## Ta6AlRu2Au24 (space group C2/m)
ML-r²SCAN results
interband contribution to ε$_2$ at 5 eV: 8.5

## Pt$_2$RhCo (space group P4/mmm)
ML-r²SCAN results
interband contribution to ε$_2$ at 5 eV: 5.14

## Au$_4$Pd$_2$Ga$_2$Zn$_5$ (space group C2/m)
ML-r²SCAN results
interband contribution to ε$_2$ at 5 eV: 5.14

## CoMg$_8$Sb$_2$ (space group C2/m)
ML-r²SCAN results
interband contribution to ε$_2$ at 5 eV: 4.17

## Y2MnCoPt2Al2 (space group P-4m2)
ML-r²SCAN results
interband contribution to ε$_2$ at 5 eV: 8.6

## SrCa$_4$B$_3$N$_6$ (space group Im$\bar{3}$m)
ML-r²SCAN results
interband contribution to ε$_2$ at 5 eV: 2.37

## AgPd$_2$Y (space group P4/mmm)
ML-r²SCAN results
interband contribution to ε$_2$ at 5 eV: 7.24

## HfSnLa$_4$Te$_2$ (space group P2/m)
ML-r²SCAN+rVV10 results
interband contribution to ε$_2$ at 5 eV: 8.40

## Ni$_3$Cu$_9$Ti$_9$Ba$_3$Sb$_{16}$ (space group I4/mmm)
ML-r²SCAN+rVV10 results
interband contribution to ε$_2$ at 5 eV: 9.1

## Sc$_3$Pd$_4$Ge$_2$In$_2$ (space group P$\bar{3}$m1)
ML-r²SCAN results
interband contribution to ε$_2$ at 5 eV: 8.23

## TaGe3 (space group Pm-3m)
ML-r²SCAN results
interband contribution to ε$_2$ at 5 eV: 12.3

## Os$_7$CuV$_3$ZrC$_2$ (space group R3m)
ML-r²SCAN results
interband contribution to ε$_2$ at 5 eV: 12.5